Bi3SbTe6 [R-3m], As on Te's site, in the growth that favours it most | ML-r²SCAN+rVV10 with HSE06 band edges (remark: further charges may be stable) | E_form (EF at midgap) 0.37 eV
amorphous Nb44W23Se23Te10 | ML-DFT (r2SCAN) (remark: a learned potential made the glass) | static dielectric constant 18.8
ScAsS3 [Pnma], Al on As's site | ML-DD-RSH-CAM (remark: further charges may be stable) | (0/−1) CTL above the VBM 1.74 eV
NbSe2/monolayer GaSe junction | ML-r²SCAN+rVV10 | unrelaxed work of separation W_sep 0.26 J/m^2
triclinic Np2LaAcH4O12 [P1] | ML-hybrid DFT (HSE06) | estimated energy gap 3.07 eV
film of crystalline Mo3HfN4 on HfSiO4 | ML-DFT (r2SCAN) (remark: a learned potential made the glass; this method failed a lab check) | effective work function 3.96 eV
triclinic TiSi26C27(001) surface [P-1] | ML-DFT (r2SCAN) | VBM depth below vacuum 5.26 eV
monoclinic InTm2Na3Se6 [C2/m], Mg at the In position (MgIn), in the growth that favours it most | ML-r²SCAN+rVV10 with HSE06 band edges (remark: further charges may be stable) | E_form (EF at midgap) -0.22 eV